Neural-network predictions for materials that may not exist (not calculations).

## amorphous magnesium silicon tantalum aluminum oxide (Si/(Mg+Si+Ta+Al) = 0.37, Ta/(Mg+Si+Ta+Al) = 0.17, Al/(Mg+Si+Ta+Al) = 0.08)
ML-r2SCAN results
remark: a learned potential made the glass
formation energy E_f: -3.0 eV per atom

## amorphous Al81As14Y5 oxide
ML-r2SCAN results
remark: a learned potential made the glass
formation energy E_f: -3.0 eV per atom

## amorphous Se91Al9 oxynitride with 21% N
ML-r2SCAN results
remark: a learned potential made the glass
formation energy E_f: -1.4 eV per atom

## a-SiMgON (24.2 at.% Si, 19 at.% Mg, 35.8 at.% O and 21 at.% N)
ML-r2SCAN results
remark: a learned potential made the glass
formation energy E_f: -2.2 eV per atom

## amorphous silicon tantalum oxide (Ta/(Si+Ta) = 0.4)
ML-r2SCAN results
remark: a learned potential made the glass
formation energy E_f: -2.9 eV per atom

## amorphous strontium silicon oxide (Si/(Sr+Si) = 0.36)
ML-r2SCAN results
remark: a learned potential made the glass
formation energy E_f: -3.2 eV per atom

## a-GeAlLaTiON (27.8 at.% Ge, 3.1 at.% Al, 2.4 at.% La, 1.4 at.% Ti, 61.9 at.% O and 3.3 at.% N)
ML-r2SCAN results
remark: a learned potential made the glass
formation energy E_f: -2.2 eV per atom

## a-SiMgON (29.9 at.% Si, 9.4 at.% Mg, 43.7 at.% O and 17 at.% N)
ML-r2SCAN results
remark: a learned potential made the glass
formation energy E_f: -2.3 eV per atom